Compound	Space group	System	Method	Remark	Result
Sn2Ni8Sb	Immm	-	ML-DFT (r2SCAN)	-	formation energy per atom -0.07 eV atom⁻¹
Cr3Te4	I-43m	(100)-oriented surface	ML-RPBE	-	RPBE Ead(CO) -0.55 eV
HfSmO3I	C2/m	(101)-oriented surface, from the bulk band edges	ML-DFT (r2SCAN)	4f levels left out	ionization energy 6.22 eV
Mn2CaI6	P-31m	(10-11)-oriented surface, from the bulk band edges	ML-hybrid DFT (HSE06)	-	ionization energy 7.01 eV
K2NpSbTe4	P2/m	-	ML-r²SCAN+rVV10	-	effective mass of holes 2.26 m_0
hafnium	P6_3/mmc	dilute Sb solute	ML-DFT (r2SCAN)	-	solution energy referenced to the solute's elemental chemical potential -0.86 eV
cubic NaBr(100)/rhombohedral BiI3(0001) interface	-	-	ML-r²SCAN+rVV10 with HSE06 band edges	-	valence-band offset (film minus the substrate) -0.21 eV
V2SrF12	C2	(001)-oriented surface, from the bulk band edges	ML-r²SCAN+rVV10	-	ionization energy 10.65 eV
Si0.76Sc0.17Al0.07O1.51N0.25 glass	-	-	ML-r²SCAN+rVV10	a learned potential made the glass	Young's modulus 93 GPa
Sc2SiO	R-3m	(10-14) surface	ML-RPBE	-	nitrogen adsorption energy calculated with the RPBE functional -1.24 eV
ScMn6Sn7	R3m	-	ML-DFT (r2SCAN)	-	shear modulus 36.3 GPa
W4SnGd2O16	P422	P(Gd), in the growth regime where the defect forms most readily	ML-r²SCAN with HSE06 band edges	further charges may be stable	defect formation energy at mid-gap 2.57 eV
Ga2TiSi	I-4m2	(112)-oriented surface	ML-RPBE	-	hydrogen adsorption energy calculated with the RPBE functional -0.10 eV
Bi4Ni4Zr3	I-42m	temperature: 300 K	ML-DFT (r2SCAN)	-	isotopically pure κph 7.1 W/mK
face-centered cubic Pt(110)/cubic LaH2(110) stack, fit 2	-	-	ML-r²SCAN+rVV10	this method failed a lab check	work of separation W_sep 3.83 J m-2
Pd4Al5Mn2Gd	P-3	-	ML-DFT (r2SCAN)	without LO-TO splitting	highest optical phonon frequency at Γ 335 1/cm